Surrogate-model predictions

* Fd-3m LaRu2(100) on P63/mmc Er(10-10): ML-estimated r2SCAN+rVV10 work of separation 3.4 J/m²
* hexagonal Ru(10-10)/rhombohedral Bi(01-15): ML-estimated r2SCAN+rVV10 work of separation 2.6 J/m²
* cubic ScPd3(110)/cubic Co2MnGa(110): ML-estimated r2SCAN+rVV10 work of separation 3.8 J/m²
* hexagonal ZrTe(10-10)/hexagonal Re(0001): ML-estimated r2SCAN+rVV10 work of separation 1.8 J/m²
* Pm-3m TmMg(100) on F-43m GaAs(110): ML-estimated r2SCAN+rVV10 (remark: this method failed a lab check: work of separation) work of separation 2.4 J/m²
* tetragonal GeO2(100)/cubic BP(100): ML-estimated r2SCAN+rVV10 work of separation 2.8 J/m²
* Im-3m Na(100) on Pnma PtGe(001): ML-estimated r2SCAN+rVV10 work of separation 1.5 J/m²
* cubic Co2MnSn(111)/tetragonal SrO2(001): ML-estimated r2SCAN+rVV10 (remark: this method failed a lab check: work of separation) work of separation 3.2 J/m²
* cubic Au(111)/cubic Rb2SnCl6(110): ML-estimated r2SCAN+rVV10 (remark: this method failed a lab check: work of separation) work of separation 0.3 J/m²
* cubic CuAu3(111)/rhombohedral Ba3P2O8(0001): ML-estimated r2SCAN+rVV10 (remark: this method failed a lab check: work of separation) work of separation 0.5 J/m²
* orthorhombic CaTi2O4(010)/hexagonal LaZn5(11-21): ML-estimated r2SCAN+rVV10 work of separation 1.7 J/m²
* Pm-3m SrTl(110) on Cmcm BaPdS2(010): ML-estimated r2SCAN+rVV10 (remark: this method failed a lab check: work of separation) work of separation 1.1 J/m²